Estimates for ideal, clean interfaces

| Compound | Functional | Remark | Result |
|---|---|---|---|
| Pm-3m NbRh3(110) on Pm-3m ScPt(110) | ML-r2SCAN+rVV10 | - | work of separation (WoS) 3.96 J/m^2 |
| Ru$_7$B$_3$(0001)/ZrTe(10$\bar{1}$1) | ML-r2SCAN+rVV10 | - | work of separation (WoS) 3.85 J/m^2 |
| InSb(111)A/ilmenite-type CaSnO$_3$(0001) | ML-r2SCAN+rVV10 | - | work of separation (WoS) 0.73 J/m^2 |
| β-Co(110)/Ni$_2$Si(100) | ML-r2SCAN+rVV10 | - | work of separation (WoS) 4.52 J/m^2 |
| Fd-3m LaRu2(110) on P-6m2 LiPd(10-10) | ML-r2SCAN+rVV10 | - | work of separation (WoS) 3.12 J/m^2 |
| P213 RuGe(100) on I-42m Zr3GeO8(001) | ML-r2SCAN+rVV10 | - | work of separation (WoS) 1.74 J/m^2 |
| CoAl(110) deposited on TiB(210) | ML-r2SCAN+rVV10 | this method has passed no lab check, and failed one on pairs that react | interfacial cleavage energy 4.46 J/m^2 |
| P21/m Pt6Si5(001) on P63/mmc Nb2GaC(0001) | ML-r2SCAN+rVV10 | - | work of separation (WoS) 4.57 J/m^2 |
| GaP(110)/CaMg$_2$As$_2$(0001) | ML-r2SCAN+rVV10 | - | work of separation (WoS) 0.78 J/m^2 |
| P63/mmc NiAs(10-11) on Imma BaAg2(121) | ML-r2SCAN+rVV10 | - | work of separation (WoS) 1.6 J/m^2 |
| Ti$_5$Si$_3$(0001)/Pt$_2$Ge(10$\bar{1}$0) | ML-r2SCAN+rVV10 | - | work of separation (WoS) 4.43 J/m^2 |
| HoTl(100)/Bi$_2$TeO$_6$(010) | ML-r2SCAN+rVV10 | this method failed a lab check: work of separation | work of separation (WoS) 5.27 J/m^2 |
| ThNi$_2$(0001)/CaO(100) | ML-r2SCAN+rVV10 | this method failed a lab check: work of separation | work of separation (WoS) 1.14 J/m^2 |
| BaPd(010)/LuNbO$_4$(010) | ML-r2SCAN+rVV10 | this method failed a lab check: work of separation | work of separation (WoS) 0.66 J/m^2 |
| Fd-3m YPt2(110) on P4/mmm MnIr(110) | ML-r2SCAN+rVV10 | - | work of separation (WoS) 3.62 J/m^2 |
| Cu(100)/AlNbO$_4$(110) | ML-r2SCAN+rVV10 | this method failed a lab check: work of separation | work of separation (WoS) 1.07 J/m^2 |
| F-43m GaSb(100) on R-3m NaTmS2(10-14) | ML-r2SCAN+rVV10 | - | work of separation (WoS) 0.55 J/m^2 |
| SrTiO$_3$(110)/hexagonal CdSe(11$\bar{2}$0) | ML-r2SCAN+rVV10 | - | work of separation (WoS) 0.35 J/m^2 |
| monoclinic Ga$_2$O$_3$(100)/SrCuAs(10$\bar{1}$0) | ML-r2SCAN+rVV10 | - | work of separation (WoS) 0.67 J/m^2 |
| Lu(0001)/Hf(10$\bar{1}$0) | ML-r2SCAN+rVV10 | - | work of separation (WoS) 3.17 J/m^2 |
| P63/mmc Ti2AlN(10-10) on P4/mmm NbRu(110) | ML-r2SCAN+rVV10 | - | work of separation (WoS) 2.62 J/m^2 |
| Pt(111) deposited on ZrSiO$_4$(100) | ML-r2SCAN+rVV10 | this method failed a lab check: a work of adhesion's change between two substrates | interfacial cleavage energy 0.99 J/m^2 |
| LaTe(100)/ScAl$_3$(100) | ML-r2SCAN+rVV10 | - | work of separation (WoS) 1.26 J/m^2 |
| ZrRu(100)/HgF$_2$(110) | ML-r2SCAN+rVV10 | this method failed a lab check: work of separation | work of separation (WoS) 5.68 J/m^2 |